1. BaCdS2 (space group P1): ML-r²SCAN m_h* 1.56 m_0